Estimates, from a fitted model

# ML-estimated average atomic volume [Å³]
Rb₂As₂Pt, 30.6
MnSc, 17.72
NaNbP₂O₈ (C2/m), 13.60
PtS₆Br₂ (P1̄), 25.3
MoSc₆SeO₁₅, 11.64
HCo₂Nb₃O₁₀, 11.23
MoAl₂Sn₂H₁₀S₄, 15.97
BaP, 33.2
VRbI₄O₂F₄, 23.9
SnTl₃F₇ (P2₁/m), 18.42
Cs₂SeBr₆ (cesium hexabromoselenate(IV)), 34.1
Dy₅O₂Br₉, 26.5
CuLiTe, 19.71
BaCd2Pd2, 23.7
HoNiH3SO7, 9.93
TmGeCu₂, 16.18
AlH₆C₂N₅I₄, 18.69
Sn₃Sc₃Li₂, 21.0
Ta₃C₂, 12.57
PdCsI₃, 40.0
KPPbSe4, 29.1
Mo₀.₉₄Ta₀.₀₆ (Im3̄m), 15.59
Ba4AlVO8 (Cmmm), 16.04
DySc₂, 27.1